Estimates, from a fitted model

# ML-estimated band gap [eV]; ML-estimated thermal conductivity [W/mK]; ML-estimated electronic dielectric constant; ML-estimated heat of formation [eV/atom]; ML-estimated Debye characteristic temperature [kelvins]
SnS0.4Te0.6: 0.52 0.76 22 -0.37 189
SrMnP2O7: 5.6 1.9 2.7 -2.81 436
CsNdTa2O7: 3.9 1.3 4.1 -3.18 347
Cu0.35Pt0.65O: 1.1 11 9 -0.59 281
LuNO4: 4.5 3.7 3.1 -1.75 343
Ir3H15B9S: 3.6 3.2 4.4 -0.19 298
KAlSe2: 3.5 1.6 4.1 -1.35 191
InO6SbBa2: 3.1 5.9 4.1 -2.51 477